# Properties predicted by machine learning for known or invented materials (not first-principles results)

According to ML-r2SCAN+rVV10, Rh4Ti3Te4 (I-42m) has a shear modulus of 47.9 GPa. According to ML-r2SCAN meta-GGA, PtGeO₄ (#77) (temperature: 300) has an average LTC at 300 K excluding isotope scattering, from r2SCAN Boltzmann transport calculations of 38 W/m-K.